Learned estimates of DFT results for known or invented materials (not calculations)

At the ML-r²SCAN level, Na2ZnRhO4 [P2/m] shows an enthalpy of formation of -1.44 eV/atom.